Surrogate-model predictions

* LiGa(111) [Fd-3m] on a HoMg(100) [Pm-3m] substrate: surrogate r2SCAN+rVV10 work of separation 1.71 J/m²
* P42/n Hf3Ge(110) on Pm-3m K3AuO(110): surrogate r2SCAN+rVV10 (remark: this method failed a lab check: work of separation) work of separation 1.95 J/m²
* MgPd(100) [Pm-3m] on a ZnIn2Se4(001) [I-4] substrate: surrogate r2SCAN+rVV10 (remark: this method failed a lab check: work of separation) work of separation 1.68 J/m²
* CoB(001) [Pnma] on a TlBiTe2(0001) [R-3m] substrate: surrogate r2SCAN+rVV10 (remark: this method failed a lab check: work of separation) work of separation 0.9 J/m²
* Zn2SnO4(011) [Imma] [spinel (111)] on a 6H SiC(0001)B substrate: surrogate r2SCAN+rVV10 work of separation 3.67 J/m²
* V2C(110) [Pbcn] on an Au(100) [Fm-3m] substrate: surrogate r2SCAN+rVV10 work of separation 4.17 J/m²
* Mn5Ge3(10-10) [P6_3/mcm] on a NbTe2(10-1) [C2/m] substrate: surrogate r2SCAN+rVV10 work of separation 0.89 J/m²
* Ta(110) [Im-3m] on an Au2O3(010) [Fdd2] substrate: surrogate r2SCAN+rVV10 (remark: this method failed a lab check: work of separation) work of separation 7.95 J/m²
* Pnma Bi2S3(100) on Pna21 ZnSiN2(010): surrogate r2SCAN+rVV10 work of separation 0.65 J/m²
* Fm-3m Li2S(111) on R-3m Bi2Se3(0001): surrogate r2SCAN+rVV10 work of separation 0.35 J/m²
* I4/mmm MoSi2(110) on Im-3m Nb(100): surrogate r2SCAN+rVV10 work of separation 4.14 J/m²
* CoSn(20-21) [P6/mmm] on a Pd7Se2(100) [P2_1/c] substrate: surrogate r2SCAN+rVV10 work of separation 2.69 J/m²
* WTe2(001) [Pmn2_1] on a Cu2CdSnTe4(101) [I-42m] substrate: surrogate r2SCAN+rVV10 (remark: this method failed a lab check: work of separation) work of separation 0.26 J/m²
* Co2MnGa(110) [Fm-3m] on a Sn(100) [I4_1/amd] substrate: surrogate r2SCAN+rVV10 work of separation 2.3 J/m²
* PtSi(011) [Pnma] on an AgScSe2(0001) [P-3m1] substrate: surrogate r2SCAN+rVV10 (remark: this method failed a lab check: work of separation) work of separation 1.34 J/m²
* CrO2(110) [P4_2/mnm] on a PdCoO2(01-12) [R-3m] substrate: surrogate r2SCAN+rVV10 work of separation 1.9 J/m²
* I41md TaP(103) on Pnma Ca2Ge(001): surrogate r2SCAN+rVV10 (remark: this method failed a lab check: work of separation) work of separation 1.84 J/m²
* CoSn(0001) [P6/mmm] on a RbIO3(11-20) [R3m] substrate: surrogate r2SCAN+rVV10 (remark: this method failed a lab check: work of separation) work of separation 0.82 J/m²
* Ag(001) on YAlO3(010) (orthorhombic perovskite structure): surrogate r2SCAN+rVV10 (remark: this method failed a lab check: a work of adhesion's change between two substrates) work of separation 1.41 J/m²
* Hf(10-10) [P6_3/mmc] on a CuBSe2(110) [I-42d] substrate: surrogate r2SCAN+rVV10 (remark: this method failed a lab check: work of separation) work of separation 2.39 J/m²
* Fd-3m Ag2MoO4(110) on P42/nmc ZrO2(100): surrogate r2SCAN+rVV10 work of separation 1.24 J/m²
* Bi(01-12) [R-3m] on a La2O2S(0001) [P-3m1] substrate: surrogate r2SCAN+rVV10 (remark: this method failed a lab check: work of separation) work of separation 0.36 J/m²
* Ni3Se2(10-11) [R32] on a Ti5Si4(001) [P4_12_12] substrate: surrogate r2SCAN+rVV10 work of separation 2.58 J/m²
* V3Si(110) [Pm-3n] on a BaAu2O4(112) [I4_1/a] substrate: surrogate r2SCAN+rVV10 (remark: this method failed a lab check: work of separation) work of separation 6.35 J/m²
* Ni(001) on Ta-ended TaN(0001) (tungsten carbide structure): surrogate r2SCAN+rVV10 (remark: this method has passed no lab check, and failed one on pairs that react) work of separation 6.16 J/m²
* Ag(111)/V-terminated V3Si(001) interface: surrogate r2SCAN+rVV10 (remark: this method has passed no lab check, and failed one on pairs that react) work of separation 2.3 J/m²
* Pd4S(001) [P-42_1c] on a Co2AlSi2(01-11) [P-3m1] substrate: surrogate r2SCAN+rVV10 work of separation 3.79 J/m²
* YCu5(0001) [P6/mmm] on a Bi3Se4(0001) [R-3m] substrate: surrogate r2SCAN+rVV10 work of separation 2.12 J/m²
* Ag(001)/CoSi(001) interface: surrogate r2SCAN+rVV10 (remark: this method has passed no lab check, and failed one on pairs that react) work of separation 2.21 J/m²
* ZrIr3(100) [Pm-3m] on an AlAs(110) [F-43m] substrate: surrogate r2SCAN+rVV10 (remark: this method failed a lab check: work of separation) work of separation 3.56 J/m²
* K2Te(110) [Fm-3m] on an Ag2SO4(011) [Fddd] substrate: surrogate r2SCAN+rVV10 work of separation 1.14 J/m²
* ZrSi2(021) [Cmcm] on a Lu(10-10) [P6_3/mmc] substrate: surrogate r2SCAN+rVV10 work of separation 3.47 J/m²